## TiSi contact on BeTe(110)
ML-r2SCAN meta-GGA results
interfacial energy γ: 1.0 J/m2

## amorphous Sb7Si5Te61Se27
an ML model of a learned potential results
density: 5.3 g/cm³